Neither calculated nor measured, every value below is a machine-learned model's estimate of what the named method would find. Some random noise has been added.

We report the estimated r2SCAN+rVV10 interfacial work of separation (both surfaces relaxed, impurity retained by the one that binds it more strongly) for a film of Ir(111) on YTaO<sub>4</sub>(010) with Al at a coverage of 2/3 ML at the interface (remark: this method failed a lab check: a work of adhesion's change between two substrates) as 1.2 J/m2.
We consider the complex formed when the S_i defect joins a dopant-vacancy complex of composition Sb2V in diamond cubic Si (Fd-3m), for which the estimated HSE06 trapping energy (energy released when the neutral cluster binds one more neutral interstitial) is 3.49 eV.
For the binding energy Eb (positive = bound) for neutral pair from neutral constituents for the Mo–Ag complex (Mo_Hf–Ag_i) in hafnia (No. 29), the estimated HSE06 value is about 4.5 eV.
For As_{O}-Se_{O} in bixbyite indium(III) oxide, the binding energy (positive if they attract) (between neutral defects) at the estimated HSE06 level of theory is 0.4 eV.
Turning to a single Sc interstitial located at the Si(001)/NbCo<sub>2</sub>Ga (relaxed from COD 1524143) boundary (remark: an idealized interface), the estimated r2SCAN minimum segregation energy (interface minus semiconductor interior, at the most favourable site) amounts to about -4.02 eV.
Estimated binding energy (positive if they attract) (between neutral defects) for the fluorine-iron pair (F_i–Fe_Si) in Si-I (estimated HSE06): 0.89 eV.
For Y on Si's site next to interstitial N in zinc-blende SiGe (F-43m, an ordered alloy), the binding energy (positive = bound) for neutral pair from neutral constituents at the estimated HSE06 level of theory is 1.7 eV.
[estimated HSE06] The total binding energy (neutral cluster relative to all its separate neutral parts, positive if bound) for a monovacancy with three Zn and one Se substituted in its first shell in Ge (germanium) is about 4.9 eV.
[estimated r2SCAN] The interfacial work of separation (both surfaces relaxed, impurity retained by the one that binds it more strongly) for Mg(0001) deposited over an amount of Mn equivalent to 0.17 ML on V-ended V<sub>3</sub>Si(001) (remark: not checked against measurements) is 2.2 J/m2.
[estimated r2SCAN+rVV10] The relaxed work of separation (cost per unit area of detaching the film, with the impurity on the more favourable face) for an interface holding O at an areal density of 5.1 nm^-2 between Os(0001) and PbF<sub>2</sub>(110) (remark: this method failed a lab check: a work of adhesion's change between two substrates) is 0.5 J/m2.
For Ca on Ge's site next to Mg on Ge's site in diamond-cubic Ge (Fd-3m), we find the estimated HSE06 binding energy of the complex for neutral pair from neutral constituents (positive = bound) to be about 2.44 eV.
Estimated relaxed separation work (lower of the values for leaving the impurity on the film or on the substrate) for Cu<sub>3</sub>Au(111) on MgO(001) with 5.3 atoms/nm² of Mn between them (remark: not checked against measurements) (estimated r2SCAN): about 0.98 J/m2.
The estimated HSE06 functional places the E_bind (neutral pair from neutral constituents, energy cost of separating the pair) for bismuth on a lattice site complexed with molybdenum on a lattice site in Si (elemental silicon) at 1.9 eV.
The entry for one Ru atom in an interstitial position where Au meets Si(110) (remark: an idealized interface) records the estimated r2SCAN interfacial dopant segregation energy as about -1.7 eV.
The binding energy E_b (positive if bound) for neutral defects obtained with estimated HSE06 for an interstitial vanadium atom neighboring a P-for-Ga substitution in zinc-blende GaAs (F-43m, #216) is 1.62 eV.
For Ag on B's site next to interstitial Zr in cubic BAs (F-43m), we find the estimated HSE06 binding energy of the complex for neutral defects (> 0 is attractive) to be 2.4 eV.
